# Predictions of a model fitted to DFT for known or invented materials

two-layer WAg2S4 slab | ML-r2SCAN+rVV10 (remark: this method failed a lab check) | separation energy per unit area 0.235 J/m2
two-layer Ta2AgS4 slab | ML-r2SCAN+rVV10 (remark: this method failed a lab check) | separation energy per unit area 0.404 J/m2
two-layer GeTe slab | ML-r2SCAN+rVV10 (remark: this method failed a lab check) | separation energy per unit area 0.343 J/m2
two-layer SnI4O12 slab | ML-r2SCAN+rVV10 (remark: this method failed a lab check) | separation energy per unit area 0.732 J/m2
two-layer InTeI slab | ML-r2SCAN+rVV10 (remark: this method failed a lab check) | separation energy per unit area 0.197 J/m2
two-layer Li2As4Se3Cl2 slab | ML-r2SCAN+rVV10 (remark: this method failed a lab check) | separation energy per unit area 0.276 J/m2
two-layer NbO2Cl slab | ML-r2SCAN+rVV10 (remark: this method failed a lab check) | separation energy per unit area 0.257 J/m2
two-layer Li2Pd(OH)6 slab | ML-r2SCAN+rVV10 (remark: this method failed a lab check) | separation energy per unit area 0.684 J/m2
bilayer NaB(OH)4 | ML-r2SCAN+rVV10 (remark: this method failed a lab check) | separation energy per unit area 0.563 J/m2
bilayer NiSeO3 | ML-r2SCAN+rVV10 (remark: this method failed a lab check) | separation energy per unit area 0.344 J/m2
two-layer TaCoTe3 slab | ML-r2SCAN+rVV10 (remark: this method failed a lab check) | separation energy per unit area 0.339 J/m2
two-layer AlSiSe3 slab | ML-r2SCAN+rVV10 (remark: this method failed a lab check) | separation energy per unit area 0.246 J/m2
bilayer TcO2 | ML-r2SCAN+rVV10 (remark: this method failed a lab check) | separation energy per unit area 0.418 J/m2
bilayer NiS (group 194) | ML-r2SCAN+rVV10 (remark: this method failed a lab check) | separation energy per unit area 0.454 J/m2
bilayer CaPSe3 | ML-r2SCAN+rVV10 (remark: this method failed a lab check) | separation energy per unit area 0.215 J/m2
two-layer Gd2SiCl2 slab | ML-r2SCAN+rVV10 (remark: this method failed a lab check) | separation energy per unit area 0.231 J/m2